| crystal | theory | remark | work of separation W_sep [J/m^2] |
|---|---|---|---|
| TaSi2(10−11) covered by Ce(111) | ML-r²SCAN+rVV10 | this method failed a lab check | 3.21 |